A fitted model's guesses for materials that may not exist (not calculations):

* barium strontium calcium fluoride Ba4SrCaF12 (P-1, no. 2): ML-HSE electronic permittivity 2.2
* LiGa3GeSb2 (Imm2, no. 44): ML-r²SCAN electronic permittivity by r2SCAN 17
* DySbSi2As8Te6 (P3): ML-r²SCAN electronic permittivity by r2SCAN 10
* silver indium tungsten oxide AgInW2O8 (P2/c, no. 13): ML-r²SCAN electronic permittivity by r2SCAN 5.0
* barium yttrium fluoride Ba4Y3F17 (P1, no. 1): ML-HSE electronic permittivity 2.4
* Li2MnSi2O6 (Fdd2, no. 43): ML-HSE electronic permittivity 2.6
* lutetium fluoride LuF3 (Pm-3m, no. 221): ML-HSE electronic permittivity 1.9
* yttrium manganese oxide YMnO3 (Pnma, no. 62): ML-r²SCAN+U and HSE06 electronic permittivity 4.9